Estimated by a model fitted to DFT

[ML-estimated r2SCAN+rVV10] MgV2O6(001)/Si(111) interface: work of separation W_sep = 1.1 J m-2
[ML-estimated r2SCAN+rVV10] IrO2(110)/BaNiO3(10-10) interface (remark: this method failed a lab check: work of separation): work of separation W_sep = 0.7 J m-2
[ML-estimated r2SCAN+rVV10] HoTe(100)/PbSe(100) interface (remark: this method failed a lab check: work of separation): work of separation W_sep = 1 J m-2
[ML-estimated r2SCAN+rVV10] hexagonal NbN(10-10)/cubic ZnS(110) interface (remark: this method failed a lab check: work of separation): work of separation W_sep = 0.3 J m-2
[ML-estimated r2SCAN+rVV10] Fm-3m Ir2P(110) on P63mc MoN(10-10): work of separation W_sep = 3.4 J m-2
[ML-estimated r2SCAN+rVV10] F-43m AlP(111)A on P-3m1 SrMg2As2(0001): work of separation W_sep = 1.2 J m-2
[ML-estimated r2SCAN+rVV10] Fd-3m LaPt2(111) on P6222 NbGe2(0001): work of separation W_sep = 2.8 J m-2
[ML-estimated r2SCAN+rVV10] V2Se9(110)/LiCl(100) interface: work of separation W_sep = 0.2 J m-2
[ML-estimated r2SCAN+rVV10] Ba2Nb5O9(001)/ZnAl2O4(100) interface (remark: this method failed a lab check: work of separation): work of separation W_sep = 2.2 J m-2
[ML-estimated r2SCAN+rVV10] hexagonal La(0001)/NaCl(100) interface (remark: this method failed a lab check: work of separation): work of separation W_sep = 0.3 J m-2
[ML-estimated r2SCAN+rVV10] Yb3Si5(10-11)/SmSI(0001) interface (remark: this method failed a lab check: work of separation): work of separation W_sep = 0.7 J m-2
[ML-estimated r2SCAN+rVV10] Cmcm SrSn(010) on Pnma NaMgF3(010) (remark: this method failed a lab check: work of separation): work of separation W_sep = 0.7 J m-2